The (131) surface of Li3Mn3Ti2O10 (C2/m) (from the bulk band edges) was studied in ML-HSE06, where its ionization energy equals 6.33 eV.

Within ML-r2SCAN+rVV10, a C1 F1 I1 S1 Sn1(010) slab (Pnma) (from the bulk band edges) is found to have an ionization energy of 5.71 eV.

Within ML-HSE06, a Cd2 In2 Se5(110) slab (Pm) (from the bulk band edges) is found to have an ionization energy of 5.86 eV.

Within ML-r²SCAN, the (10-10) surface of Sr6N3H2I (P-3m1) (from the bulk band edges) is found to have an ionization energy of 3.41 eV.

Within ML-HSE06, the (110) surface of NaLi4AgAs2 (Pca21) (from the bulk band edges) is found to have an ionization energy of 3.21 eV.

The (100) surface of Cs2NaGdP2 (Ibam) (from the bulk band edges) was studied in ML-r2SCAN+rVV10, where its ionization energy equals 2.18 eV.

Within ML-r2SCAN+rVV10, a H1 K1 O4 Si2(2-1-11) slab (P3) (from the bulk band edges) is found to have an ionization energy of 6.94 eV.

The (010) surface of Sm2H16C12SO8 (P-1) (from the bulk band edges) was studied in ML-HSE06 (remark: 4f levels left out), where its ionization energy equals 6.36 eV.

Within ML-r²SCAN, the (011) surface of CaSnH24C16N4O16 (Imm2) (from the bulk band edges) is found to have an ionization energy of 6.57 eV.

a C10H28Cl4P4Si(10-1) slab (P-1) (from the bulk band edges) was studied in ML-HSE06, where its ionization energy equals 5.97 eV.

Within ML-HSE06, a C30H40S2(001) slab (P-1) (from the bulk band edges) is found to have an ionization energy of 4.67 eV.

a N3 Sc1 Y2(131) slab (C2/m) (from the bulk band edges) was studied in ML-HSE06, where its ionization energy equals 3.78 eV.